formula  space group  method  ε″ (interband, 0.5 eV)
rhombohedral Sc3TaC2  R-3m, No. 166  ML-r2SCAN  37.0
monoclinic Ag2Zn2Al3  C2/m, No. 12  ML-r2SCAN  95
orthorhombic Ba3Pt4Ag4  Immm, No. 71  ML-r2SCAN  22.7
tetragonal P2Si  I4/mmm, No. 139  ML-r2SCAN  1.63
SrYMnSn3Ir  C2/m  ML-r2SCAN  31.2
tetragonal Hf3RuAl2  P4/mmm, No. 123  ML-r2SCAN  39.1
cubic In4Sb8IrRh3  Fm-3m, No. 225  ML-r2SCAN  56
Ga3Te  P4/mmm  ML-r2SCAN+rVV10  57